Hf₀.₄₆Sc₀.₃₂Si₀.₁₇Al₀.₀₅O₀.₇₂₆N₀.₇₂₆ glass by ML-r2SCAN with HSE06's shift (remark: a learned potential made the glass; this method failed a lab check) -> estimated band gap energy by the Tauc method 3.54 eV
Rb₂HfO₃ (space group No. 40) by ML-DFT (r2SCAN) -> valence-band hole effective mass 3.7 m_0